Estimated by a model fitted to DFT

compound	theory	remark	work of separation [J/m²]
Nb(110) on PbF2(111) (fluorite structure)	ML-estimated r2SCAN+rVV10	this method failed a lab check: a work of adhesion's change between two substrates	1.5
Ti$_2$GaC(10-10) on a FePt(101) substrate	ML-estimated r2SCAN+rVV10	-	2.3
Ti$_2$O(01-11) on a SrGa$_4$O$_7$(110) substrate	ML-estimated r2SCAN+rVV10	this method failed a lab check: work of separation	2.1
BaZrO$_3$(100) on a TiS$_2$(0001) substrate	ML-estimated r2SCAN+rVV10	-	0.6
I-42d CuGaSe2(101) on R-3m CsICl2(01-12)	ML-estimated r2SCAN+rVV10	-	0.4
Ir$_4$Si$_5$(10-1) on a hexagonal CdSe(10-10) substrate	ML-estimated r2SCAN+rVV10	this method failed a lab check: work of separation	1.1
AgCd$_2$GaS$_4$(100) on a monoclinic Ga$_2$O$_3$(100) substrate	ML-estimated r2SCAN+rVV10	-	0.4
IrSi(011) on an Ag$_3$PSe$_4$(010) substrate	ML-estimated r2SCAN+rVV10	this method failed a lab check: work of separation	1.1
Na$_2$O(111) on a cubic ZnS(111)A substrate	ML-estimated r2SCAN+rVV10	-	1.1
MnPt(101) on a CoSi$_2$(110) substrate	ML-estimated r2SCAN+rVV10	-	3.5
TaB$_2$(10-11) on a BaF$_2$(110) substrate	ML-estimated r2SCAN+rVV10	this method failed a lab check: work of separation	0.9
YbSi$_2$(10-11) on a VIr$_3$(100) substrate	ML-estimated r2SCAN+rVV10	-	4.7
Pnma PdSi(011) on I4/mcm TiSb2(101)	ML-estimated r2SCAN+rVV10	-	1.7
Cmc21 BaMgF4(010) on Pnnm OsP2(101)	ML-estimated r2SCAN+rVV10	-	0.4
Ga(010) on top of HfC(110)	ML-estimated r2SCAN+rVV10	this method has passed no lab check, and failed one on pairs that react	3.1
TiRe(111) on a Zn(0001) substrate	ML-estimated r2SCAN+rVV10	-	3.4
HoRh(100) on an YCo$_5$(10-10) substrate	ML-estimated r2SCAN+rVV10	-	4.2
I4/mmm Pt2Si(101) on P6/mmm MgB2(10-10)	ML-estimated r2SCAN+rVV10	-	3
Rh(111) on top of BaO(110)	ML-estimated r2SCAN+rVV10	this method failed a lab check: a work of adhesion's change between two substrates	1.5
Fd-3m Pd13Te3(100) on F-43m ScAuSn(100)	ML-estimated r2SCAN+rVV10	this method failed a lab check: work of separation	2.9
Pnma Sb2S3(100) on F-43m ThNiSn(110)	ML-estimated r2SCAN+rVV10	-	1.9
Cu$_2$CdGeTe$_4$(110) on a KDyS$_2$(10-14) substrate	ML-estimated r2SCAN+rVV10	-	0.5
NiTe$_2$(0001) on a NbB(010) substrate	ML-estimated r2SCAN+rVV10	-	2.8
Cr$_3$C$_2$(001) on a LiF(100) substrate	ML-estimated r2SCAN+rVV10	this method failed a lab check: work of separation	0.9